Machine-learning estimates, not calculations

[surrogate DFT-HSE06] Si, Y-Ge pair (Y_Si–Ge_Si) (remark: shallow levels aren't counted): transition level above valence band (+1/0) = 0.34 eV
[ML-predicted DFT-HSE06] orthorhombic YF₃, diffusion of interstitial Be, charge state +2: migration barrier = 0.93 eV
[ML-estimated DFT-r2SCAN] GaP, diffusion of interstitial F, charge state +1: migration barrier = 1.51 eV
[ML-predicted DFT-r2SCAN] fluorite-type CaF₂, diffusion of interstitial Ni, charge state +1: migration barrier = 1.65 eV
[ML-DFT-HSE06] 4H-SiC, Zn-Ge pair (Zn_Si–Ge_Si) (remark: shallow levels aren't counted): transition level above valence band (-1/-2) = 1.1 eV
[ML-DFT-r2SCAN] InP, diffusion of interstitial C, charge state +4: migration barrier = 1.68 eV
[surrogate DFT-HSE06] hexagonal La₂O₃ (P3̄m1, #164), Zr-W pair (Zr_La–W_La) (remark: shallow levels aren't counted): transition level above valence band (+1/0) = 4.35 eV
[estimated DFT-HSE06] HfZrO₄ (Pc, #7), Te-Li pair (Te_O–Li_Hf), alloy with ordered site occupancy: binding energy (positive if they attract) (Fermi level at the host's own trapped hole's level) = 2.73 eV
[ML-DFT-HSE06] cubic diamond (C), Li-Se pair (Liᵢ–Se_C): binding energy (positive if they attract) (between neutral defects) = 2.37 eV
[ML-estimated DFT-HSE06] GaAs, Si-In pair (Si_As–In_Ga): binding energy (positive if they attract) (between neutral defects) = -0.04 eV
[ML-predicted DFT-HSE06] ZnTe, C-Ag pair (C_Zn–Ag_Zn) (remark: shallow levels aren't counted): transition level above valence band (+1/-1) = 1.08 eV
[ML-predicted DFT-HSE06] alpha-Al₂O₃ (R3̄c, #167), vacancy-Be pair (V_Al–Be_Al): binding energy (positive if they attract) (Be_Al(0) + v_Al(0) → Be_Al–v_Al(0)) = 1.04 eV